Within ML-r²SCAN with hybrid band edges, amorphous In0.7Al0.3O1.5 on GaP (remark: a learned potential made the glass; this method failed a lab check) is found to have an electron barrier height of -1.16 eV.

The (112) surface of HoCoNiB2 [I-4m2] was studied in ML-DFT-r2SCAN, where its electron work function equals 3.92 eV.